Properties predicted by machine learning for real and hypothetical materials

We ran ML-r2SCAN+rVV10 with HSE06 band edges on cubic La₂O₃(110) covered by hexagonal TaSi₂(101̄1) (remark: this method failed a lab check) and found that its n-type Schottky barrier is 1.40 eV. We ran ML-DFT-r2SCAN on tetragonal Ca₂GaLiS₄ (I4̄) and found that its bulk elastic modulus is 44.6 GPa. We ran ML-r2SCAN+rVV10 on F-43m BN(110) on R-3m PdCoO2(0001), fit 2 (remark: this method failed a lab check) and found that its interfacial work of separation is 3.25 J m⁻². We ran ML-DFT-r2SCAN on Tc₃Mn/a-SiO₂ (remark: a learned potential made the glass; this method failed a lab check) and found that its effective work function is 4.17 eV. We ran ML-DFT-HSE06 on orthorhombic CdClO₃V (Pnma) and found that its ε_∞ is 3.76. When Mg2Pd3In3 (P63/mcm) is calculated with ML-DFT-PBEsol, the bulk elastic modulus is 95 GPa. When trigonal Mn₉RuSn₂ (P31m) is calculated with ML-DFT-r2SCAN, the free-carrier plasma frequency is 2.12 eV. When Fm-3m Ir(111) on Fm-3m GeTe(111) is calculated with ML-r2SCAN+rVV10 (remark: this method failed a lab check), the interfacial work of separation is 2.16 J m⁻². We ran ML-DFT-HSE06 on vanadium incorporated on the beryllium sublattice in tetragonal Be₄SeTe₃ (P4̄m2) (remark: further charges may be stable) and found that its trap level E_t − E_v (0/-1) is 2.40 eV. When a cubic ScN(100)/t-ZrO₂(101) heterostructure is calculated with ML-r2SCAN+rVV10 with HSE06 band edges, the valence band offset E_v(ScN) − E_v(ZrO₂) is 2.71 eV. When rhombohedral As₃HfKO₁₂Pd (R3̄c) is calculated with ML-DFT-r2SCAN, the r2SCAN electronic dielectric constant is 3.62. We ran ML-DFT-r2SCAN on trigonal As₄Ra₅S₁₅ (P3̄m1) and found that its E_form is -1.15 eV/atom. We ran ML-HSE06, on the structure from r2SCAN on Li8Mg4Hg3ZnP8 (P-4) and found that its ion-clamped dielectric constant from the HSE06 hybrid functional is 8.1. When titanium-arsenic-sulfur glass (30 at.% Ti, 48 at.% As and 22 at.% S) is calculated with ML-r2SCAN+rVV10 (remark: a learned potential made the glass), the ρ is 4.46 g/cc. We ran ML-DFT-r2SCAN on the (101) surface of Mg2Ru2Ge (P4/mbm) and found that its E_surf is 1.41 J m⁻². We ran ML-DFT-r2SCAN on monoclinic CeHf₂O₆(1 3 1̄) surface (P2₁/c) and found that its E_surf is 1.17 J m⁻².